Surrogate-model predictions

| Formula | Symmetry | System | Functional | Remark | Result |
|---|---|---|---|---|---|
| wurtzite ZnO | - | first-neighbour pair formed by a single C atom replacing Zn and Sn at a site normally held by Zn | surrogate HSE06 | shallow levels aren't counted | ε(+4/+2) above the valence band maximum 1.23 eV |
| Hf0.5Zr0.5O2 in hafnia's polar orthorhombic form, with Hf and Zr in alternate (001) planes | - | Mg_Hf substitutional defect directly beside the Ag-on-Hf substitution | ML-estimated HSE06 | shallow levels aren't counted | thermodynamic -4/-5 level above the valence band 2.24 eV |
| tetragonal SnO | - | P_O-V_Sn complex | surrogate HSE06 | shallow levels aren't counted | (0/-1) level measured from the valence band maximum 0.38 eV |
| bixbyite Y2O3 | - | N on O's site next to S on O's site | ML-predicted HSE06 | shallow levels aren't counted | thermodynamic charge transition level (+5/+4) from the valence band 0.81 eV |
| HfO2 | Pca21 | Ag on Hf's site next to Sr on Hf's site | ML-predicted HSE06 | shallow levels aren't counted | -3/-4 level, VBM-referenced 2.19 eV |
| InGaZnO4 | P2/m | one Ba atom in place of a host Zn atom paired with the Sc_In substitutional defect at nearest-neighbour distance, an ordered alloy | ML-HSE06 | shallow levels aren't counted | location of ε(+2/+1) above the valence band edge 0.18 eV |
| zinc-blende SiGe | - | S on Si's site next to interstitial Co, an ordered alloy | surrogate HSE06 | shallow levels aren't counted | thermodynamic charge transition level (+2/+1) from the valence band 0.08 eV |
| bixbyite In2O3 | - | N_i defect directly beside the C_i defect | surrogate HSE06 | shallow levels aren't counted | position of the +5/+3 level above the VBM 0.29 eV |
| zinc-blende ZnSe | - | arsenic at a zinc site next to substitutional lithium on the zinc sublattice | estimated HSE06 | shallow levels aren't counted | location of ε(0/-1) above the valence band edge 2.03 eV |
| sapphire (Al2O3) | - | rhenium in place of one aluminum atom paired with strontium at an aluminum site | surrogate HSE06 | shallow levels aren't counted | ε(+1/0) referenced to the valence band edge 3.39 eV |
| 4H-SiC | - | vacancy of C next to interstitial Na | ML-estimated HSE06 | shallow levels aren't counted | ε(+3/+2) referenced to the valence band edge 0.85 eV |
| wurtzite GaN | P63mc | Sb_Ga-Si_Ga complex | estimated HSE06 | shallow levels aren't counted | +3/+2 ionization level above the VBM 2.88 eV |
| diamond cubic Si | Fd-3m | palladium substituting for silicon paired with interstitial beryllium | ML-estimated HSE06 | shallow levels aren't counted | ε(+1/0) referenced to the valence band edge 0.47 eV |
| monoclinic ZrO2 | - | Al on Zr's site next to interstitial C | ML-HSE06 | shallow levels aren't counted | energy of the 0/-1 transition above the valence band top 3.58 eV |
| cubic Sc2O3 | Ia-3 | first-neighbour pair formed by Al occupying one Sc site and Hf on the Sc sublattice | ML-predicted HSE06 | shallow levels aren't counted | transition level above valence band (+1/-1) 5.2 eV |
| zinc-blende InP | - | nearest-neighbour pair of Zr substituting for In and As on the In sublattice | ML-predicted HSE06 | shallow levels aren't counted | transition level above valence band (+2/+1) 0.49 eV |
| zinc-blende GaSb | - | Zr on Ga's site next to a vacancy of Ga | ML-HSE06 | shallow levels aren't counted | ε(-1/-2) above the valence band maximum 0.2 eV |
| hafnon, HfSiO4 | - | Ti on the Si sublattice directly beside one Ga atom in place of a host Hf atom | ML-HSE06 | shallow levels aren't counted | transition level above valence band (-3/-4) 6.94 eV |
| diamond-cubic Ge | Fd-3m | C_i-N_i complex | ML-HSE06 | shallow levels aren't counted | +1/0 level relative to the VBM 0.14 eV |
| zinc-blende AlAs | - | complex of B in place of one Al atom and an extra, interstitial Cu atom | ML-HSE06 | shallow levels aren't counted | energy of the +1/-1 transition above the valence band top 1.81 eV |
| monoclinic Ga2O3 | - | Li_i interstitial beside a Mo_Ga substitution | ML-predicted HSE06 | shallow levels aren't counted | ε(+4/+3) above the valence band maximum 1.05 eV |
| alpha-quartz SiO2 | P3221 | O occupying one Si site directly beside an interstitial Li atom | ML-predicted HSE06 | shallow levels aren't counted | 0/-1 charge-state transition energy above the VBM 3.86 eV |
| diamond (C) | - | complex of W at a site normally held by C and Ru at a site normally held by C at nearest-neighbour separation | estimated HSE06 | shallow levels aren't counted | transition level for -1/-2 relative to the VBM 5.03 eV |
| β-Si3N4 | - | Al replacing a Si atom paired with Zr at a Si site | ML-predicted HSE06 | shallow levels aren't counted | thermodynamic charge transition level (-2/-3) from the valence band 5.49 eV |